Estimated by a model fitted to DFT

crystal, symmetry, system, functional, result
HfZrO4, Pc, "complex of iron replacing a hafnium atom and a Se_O substitution, an ordered alloy", estimated HSE06, binding energy associated with Fe_Hf(-2) + Se_O(0) → Fe_Hf–Se_O(-2) 0.85 eV
β-Si3N4, P63/m, 1NN complex of Hf at a site normally held by Si with one Te atom in place of a host N atom, ML-estimated HSE06, "energy lowering upon pairing, Hf_Si(0) + Te_N(-1) → Hf_Si–Te_N(-1) 1.74 eV"
bixbyite Sc2O3, -, single Sn atom replacing Sc as a nearest neighbour of a single Zr atom replacing Sc, ML-estimated HSE06, reaction energy gain for Sn_Sc(-1) + Zr_Sc(-1) → Sn_Sc–Zr_Sc(-2) 0.11 eV
wurtzite AlN, -, Fe on the Al site paired with a Ta_Al substitution, ML-predicted HSE06, binding energy for all-neutral constituents 2.07 eV
cubic GaAs, -, one La atom in place of a host Ga atom immediately neighbouring As occupying one Ga site, estimated HSE06, neutral binding energy 0.27 eV
C-type Y2O3, -, I_O-Mg_Y pair, estimated HSE06, binding energy (positive if they attract) (I_O(+1) + Mg_Y(-1) → I_O–Mg_Y(0)) 1.43 eV
4H-SiC, -, nearest-neighbor pair of interstitial fluorine and aluminum substituting for carbon, ML-predicted HSE06, binding energy associated with Al_C(-1) + F_i(-1) → Al_C–F_i(-2) 0.05 eV
o-HfO2, Pca21, Ba_Hf-Mo_Hf pair, surrogate HSE06, charge-conserving binding energy for Ba_Hf(-2) + Mo_Hf(-4) → Ba_Hf–Mo_Hf(-6) -0.8 eV